Machine-learning estimates, not calculations

surrogate HSE run on wurtzite gallium nitride, Li_i-Ge_Ga complex (remark: shallow levels aren't counted) finished: transition level below conduction band (+2/0) = 0.01 eV
estimated HSE run on ZB gallium arsenide, vanadium interstitial defect next to zirconium incorporated on the gallium sublattice (remark: shallow levels aren't counted) finished: transition level below conduction band (+1/0) = 0.13 eV
ML-HSE run on magnesium oxide [#225], Cl_i-Va_Mg complex (remark: shallow levels aren't counted) finished: transition level below conduction band (-1/-2) = 1.99 eV
ML-estimated HSE run on monoclinic hafnium oxide, Va_O-Ag_Hf complex (remark: shallow levels aren't counted) finished: transition level below conduction band (+1/0) = 4.45 eV
ML-predicted HSE run on 3C-silicon carbide [#216], Zn_Si-Pd_Si complex (remark: shallow levels aren't counted) finished: transition level below conduction band (+1/0) = 2.01 eV
surrogate HSE run on corundum (alumina), C_i-Sc_Al complex (remark: shallow levels aren't counted) finished: transition level below conduction band (-1/-2) = 2.66 eV
ML-predicted HSE run on diamond cubic Si [Fd-3m], Pd on Si's site next to interstitial Si (remark: shallow levels aren't counted) finished: transition level below conduction band (0/-1) = 0.18 eV
estimated HSE run on ceria (CeO2) [Fm-3m], Zn on Ce's site next to a vacancy of O (remark: shallow levels aren't counted) finished: transition level below conduction band (-1/-2) = 0.33 eV
estimated HSE run on monoclinic zirconia, Va_Zr-Fe_Zr complex (remark: shallow levels aren't counted) finished: transition level below conduction band (-5/-6) = 1.09 eV
ML-estimated HSE run on tetragonal rutile tin dioxide, P_O-Nb_Sn complex (remark: shallow levels aren't counted) finished: transition level below conduction band (+1/0) = 1.11 eV
surrogate HSE run on monoclinic gallium oxide, Zn_Ga-In_Ga complex (remark: shallow levels aren't counted) finished: transition level below conduction band (+1/0) = 3.53 eV
ML-predicted HSE run on CaF2 [Fm-3m], Nb on Ca's site next to O on F's site (remark: shallow levels aren't counted) finished: transition level below conduction band (+1/0) = 4.33 eV
surrogate HSE run on beta-silicon nitride [#176], Zr_Si-Be_Si complex (remark: shallow levels aren't counted) finished: transition level below conduction band (-1/-2) = 4.25 eV
surrogate HSE run on α-germanium, Zn_Ge-Zn_Ge complex (remark: shallow levels aren't counted) finished: transition level below conduction band (-3/-4) = 0.05 eV
ML-predicted HSE run on wurtzite zinc oxide [#186], Zn_i-Zn_i complex (remark: shallow levels aren't counted) finished: transition level below conduction band (+4/+2) = 0.54 eV
surrogate HSE run on bixbyite In2O3 [Ia-3], Mo on In's site next to interstitial C (remark: shallow levels aren't counted) finished: transition level below conduction band (+1/0) = 0.17 eV
surrogate HSE run on α-quartz silica, F_i-Zn_Si complex (remark: shallow levels aren't counted) finished: transition level below conduction band (0/-1) = 6.4 eV
ML-predicted HSE run on wurtzite aluminum nitride [#186], K_i-Sc_Al complex (remark: shallow levels aren't counted) finished: transition level below conduction band (+1/-1) = 0.36 eV
ML-estimated HSE run on hafnon (hafnium silicate), S_O-P_Si complex (remark: shallow levels aren't counted) finished: transition level below conduction band (-1/-3) = 0.94 eV
surrogate HSE run on rhombohedral perovskite lanthanum aluminate, Zn_La-Ta_Al complex (remark: shallow levels aren't counted) finished: transition level below conduction band (+2/+1) = 5.07 eV
ML-estimated HSE run on tungstenite (tungsten disulfide) [#194], O_i-H_i complex (remark: shallow levels aren't counted) finished: transition level below conduction band (+1/-1) = 0.87 eV
ML-estimated HSE run on anatase titanium dioxide, Br_O-Be_Ti complex (remark: shallow levels aren't counted) finished: transition level below conduction band (+3/+1) = 2.49 eV
ML-HSE run on bixbyite yttrium oxide, Na_i-Va_O complex (remark: shallow levels aren't counted) finished: transition level below conduction band (+2/+1) = 2.15 eV